FeV₄Ir (C2/c, No. 15)
functional: ML-r²SCAN
E_form: -0.26 eV atom⁻¹

ZrTa₉Nb₃Ag₃Au₂ (P2₁/m, No. 11)
functional: ML-r²SCAN
E_form: -0.04 eV atom⁻¹

Y₈Hf₂N₉ (P1̄, No. 2)
functional: ML-r²SCAN
E_form: -1.89 eV atom⁻¹

Ta2Co2AlSb (P-4m2), temperature: 300
functional: ML-r2SCAN+rVV10
average LTC at room temperature excluding isotope scattering, from r2SCAN Boltzmann transport calculations: 21.9 W/m·K

CaSc₄Nb₅ (P4/mmm, No. 123)
functional: ML-r²SCAN
bulk modulus K: 71 GPa

BaF4 (P21/m)
functional: ML-r²SCAN
effective mass of holes: 5.0 m_e

HfBeGe (P6̄m2, No. 187)
functional: ML-r²SCAN
E_form: -0.60 eV atom⁻¹

interface between Ti₃AlC₂ and α-Ga₂O₃(0001)
functional: ML-r2SCAN with HSE06 band edges
remark: this method failed a lab check
n-type barrier height: -0.20 eV

CuZn(110) on top of Nb₂C(011̄1)
functional: ML-r2SCAN+rVV10
remark: this method failed a lab check
work of separation: 3.02 J/m²

Lu₅Pd₂Bi (I4/mcm, No. 140)
functional: ML-r²SCAN
shear modulus: 24.1 GPa

TaPd₆Zn (P4/mmm, No. 123)
functional: ML-r²SCAN
shear modulus: 77 GPa

V₆AlSe₂ (P6̄2m, No. 189)
functional: ML-r²SCAN
predicted VBM–CBM gap: 0.00 eV

SrCu₃Al₂ (Cmmm, No. 65), paired Al-on-Cu and Cu-on-Al antisites, charge: 0
functional: ML-r²SCAN
antisite pair formation energy (nearby sites): 0.36 eV

Ra₂HfSnO₆(210) (Fm3̄m, No. 225)
functional: ML-r²SCAN
surface formation energy: 1.40 J/m²

Sc₅Ni₄Ir (P4/mmm, No. 123)
functional: ML-r²SCAN
Drude plasma energy ħΩ_p: 5.39 eV

Ba₆Ag₃PdAu₃ (C2/c, No. 15)
functional: ML-r²SCAN
E_form: -0.53 eV atom⁻¹

Cr (Im-3m), dilute Cu solute
functional: ML-r²SCAN
ΔH_sol (elemental solute reference): 0.90 eV

La2Pt3P (Fmmm)
functional: ML-r²SCAN
predicted VBM–CBM gap: 0.00 eV

ZnZrSb₂O₈(010) (C2/c, No. 15)
functional: ML-r²SCAN
ionization potential (IP): 7.62 eV

KNdS2 (P21212), (110) surface, from the bulk band edges
functional: ML-HSE
remark: 4f levels left out
ionization potential (IP): 5.29 eV

Sc2IrGe (P2/m)
functional: ML-r²SCAN
bulk modulus K: 115 GPa

potassium phosphide(0001) (P6₃/mmc, No. 194), from the bulk band edges
functional: ML-r2SCAN+rVV10
ionization potential (IP): 2.04 eV

K₂Zr₃N₄ (C2/m, No. 12), neutral N-site vacancy (V_N), N-rich
functional: ML-r²SCAN
ΔEf: 3.85 eV

stannite Ag₂CdSnS₄, B in an interstitial position (Bᵢ)
functional: an ML model of the study of a defect (r2SCAN, against HSE06's band edges)
remark: further charges may be stable
defect formation energy at mid-gap under the most favorable growth conditions: 2.52 eV

TaRh₃(111̄) (C2/m, No. 12)
functional: ML-r²SCAN
surface formation energy: 2.78 J/m²

γ′-Cu₃Al(100)/hexagonal Ru(0001) stack
functional: ML-r2SCAN+rVV10
remark: this method failed a lab check
work of separation: 4.37 J/m²

a-Si₀.₉Mg₀.₁O₁.₉–single-layer MoS₂ interface
functional: ML-r2SCAN with hybrid band edges
remark: a learned potential made the glass; this method failed a lab check
conduction band offset (Si₀.₉Mg₀.₁O₁.₉ relative to MoS₂): 2.98 eV

Cs₃KLi₂(PO₄)₂ (P1, No. 1), neutral Li-site vacancy (V_Li), Li-rich
functional: ML-r²SCAN
ΔEf: 4.99 eV

Hg₃As₄O₁₂I₂ (P1̄, No. 2)
functional: ML-r2SCAN+rVV10
CBM effective mass: 0.35 m_e

MgZr₂Pd₃(0001) (P3̄m1, No. 164)
functional: ML-r²SCAN
E_vac − EF: 3.90 eV

Zn₂SnSiP₄ (I4̄, No. 82), As dopant on a Si site (As_Si)
functional: ML-HSE
remark: further charges may be stable
ε(+1/0) − Ev: 1.44 eV

Ga3Ag on amorphous HfO2
functional: ML-r²SCAN
remark: a learned potential made the glass
unrelaxed W_sep: 0.72 J/m²